Estimated by a model fitted to DFT

At the ML-estimated HSE06 level, the complex formed by Cl substituting for O and Hf substituting for Zn in wurtzite ZnO (space group P6₃mc, no. 186) shows an E_b for (Cl_O-Hf_Zn)³⁺ formed from Cl_O⁺ + Hf_Zn²⁺ (positive means attraction) of -1.31 eV. At the ML-HSE06 level, the complex formed by Mo substituting for In and S substituting for O in bixbyite In₂O₃ shows an E_b for (Mo_In-S_O)⁺ formed from Mo_In⁺ + S_O⁰ (positive means attraction) of 0.27 eV. According to ML-estimated HSE06, Sb on Ga's site next to interstitial F in wurtzite GaN (space group P63mc) has an E_b for (Sb_Ga-Fᵢ)⁺ formed from Sb_Ga²⁺ + Fᵢ⁻ (positive means attraction) of 1.06 eV. At the ML-predicted HSE06 level, the complex formed by F substituting for O and Se substituting for O in orthorhombic HfO₂ (space group Pca2₁, no. 29) shows an E_b for (F_O-Se_O)³⁺ formed from F_O⁺ + Se_O²⁺ (positive means attraction) of -0.07 eV. According to estimated HSE06, the complex formed by F substituting for O and W substituting for Zr in monoclinic ZrO₂ (space group P2₁/c, no. 14) has an E_b for (F_O-W_Zr)²⁻ formed from F_O⁰ + W_Zr⁻ + e⁻ (positive means attraction) of 0.39 eV. According to ML-HSE06, the complex formed by As substituting for Si and Pt substituting for Si in 4H-SiC (space group P6₃mc, no. 186) has an E_b for (As_Si-Pt_Si)⁻ formed from As_Si⁺ + Pt_Si²⁻ (positive means attraction) of 0.83 eV. At the ML-estimated HSE06 level, the complex formed by the Li interstitial and the Li interstitial in diamond-cubic Ge shows an E_b for (Liᵢ-Liᵢ)²⁺ formed from Liᵢ⁺ + Liᵢ⁺ (positive means attraction) of -0.24 eV. According to surrogate HSE06, the complex formed by the Be interstitial and the Ni interstitial in diamond cubic Si has an E_b for E_F at the CBM (positive means attraction) of 0.41 eV. According to ML-estimated HSE06, a vacancy of Si next to interstitial Be in β-Si3N4 (space group P63/m) has an E_b for (V_Si-Beᵢ)⁻ formed from V_Si³⁻ + Beᵢ²⁺ (positive means attraction) of 5.79 eV. At the ML-estimated HSE06 level, the complex formed by Ga substituting for Al and the Be interstitial in wurtzite AlN (space group P6₃mc, no. 186) shows an E_b for (Ga_Al-Beᵢ)⁰ formed from Ga_Al⁰ + Beᵢ⁰ (positive means attraction) of 0.22 eV. According to surrogate HSE06, interstitial Fe next to interstitial Na in C (space group Fd-3m) has an E_b for E_F at the VBM (positive means attraction) of -1.16 eV. According to ML-predicted HSE06, the complex formed by the H interstitial and the K interstitial in monoclinic ZrHfO₄ (space group Pc, no. 7) (ordered alloy phase) has an E_b for (Hᵢ-Kᵢ)⁻ formed from Hᵢ⁻ + Kᵢ⁰ (positive means attraction) of 0.38 eV. According to ML-estimated HSE06, the complex formed by Nb substituting for Mo and the Mo vacancy in molybdenite (MoS₂) (space group P6₃/mmc, no. 194) has an E_b for neutral pair from neutral constituents (positive means attraction) of 0.34 eV. At the ML-estimated HSE06 level, the complex formed by Cl substituting for S and I substituting for S in 2H-WS₂ (space group P6₃/mmc, no. 194) shows an E_b for E_F at the VBM (positive means attraction) of -0.36 eV. At the estimated HSE06 level, the complex formed by Y substituting for Ga and the Fe interstitial in zinc-blende GaP shows an E_b for (Y_Ga-Feᵢ)⁰ formed from Y_Ga⁰ + Feᵢ⁰ (positive means attraction) of 0.2 eV.